These calculated values have been blurred a little, so none is exact

According to approximate HSE06, the (Ge_Si–Ge_Si) defect complex in 4H-SiC has a binding energy Eb for EF at the VBM (isolated defects minus complex) of 0.03 eV. At the approximate HSE06 level, the (Y_Hf–Ta_Hf) defect complex in ferroelectric orthorhombic HfO2 shows a binding energy Eb for neutral pair from neutral constituents (isolated defects minus complex) of 3.84 eV.